Output of a DFT surrogate for known or invented materials (not calculations):

With ML-r2SCAN+rVV10, we obtain for monoclinic Al2Ge2O7(110)/rhombohedral CdCl2(0001) (remark: this method failed a lab check) a separation work of 0.23 J m⁻².
With an ML model of a dielectric-dependent hybrid + spin-orbit coupling, we obtain for a SrSnO3/KTaxNb1−xO3 (x = 0.5) heterostructure, (001) orientation, at the in-plane lattice constant of NdScO3 (remark: this method failed a lab check) a valence band offset (SrSnO3 relative to KTa0.5Nb0.5O3) of -0.59 eV.